Surrogate-model predictions

We ran surrogate HSE06 on the zirconium–copper complex (Zr_Mg–Cu_i) in magnesium oxide and found that its pairing energy for p-type limit, E_F = E_v (positive if bound) is -1.84 eV. When tin interstitial migration in orthorhombic disilicon dinitride oxide in Cmc21 (net charge 0) is calculated with surrogate r²SCAN, the migration barrier is 0.89 eV.